formula & space group & method & result \\
\hline
orthorhombic GaPd6Ge5 & No. 65 & ML-DFT (r2SCAN) & elastic constant (C13) 116 GPa \\
tetragonal Bi2Sr2Ba2O & No. 139 & ML-r2SCAN+rVV10 & hole mass (in the ab plane) 0.209 m_e \\
MgCrO4 & P63mc & ML-DFT (r2SCAN) & strongest infrared line 873 cm-1 \\
Sr3Al3VSi2O14 & P321 & ML-DFT (r2SCAN) & largest thickness coupling k2 1.67 % \\